Surrogate-model predictions

Calculations on diffusion of calcium-site tin via calcium vacancies in calcium fluoride (CaF₂) (Fm-3m) (fluorite-type, net charge 0) with surrogate r²SCAN yield a migration barrier of 2.5 eV.

Calculations on diffusion of interstitial vanadium in silicon carbide (SiC) (P6₃mc) (4H, net charge 0) with surrogate HSE06 yield a migration barrier of 2.83 eV.

Calculations on diffusion of interstitial platinum in zinc telluride (ZnTe) (F-43m) (zinc-blende, singly positive) with estimated r²SCAN yield a migration barrier of 0.39 eV.

Calculations on W migration by the interstitial mechanism in CdTe (F-43m) (zinc-blende, charge +1) with ML-r²SCAN yield a migration barrier of 0.91 eV.